Mg4Cu4SiS4O4 (space group P4mm), point defect Vac_Si, in the growth limit that most favours this defect / ML-r²SCAN with HSE06 band edges (remark: further charges may be stable) / formation energy with Fermi level in mid gap: 3.03 eV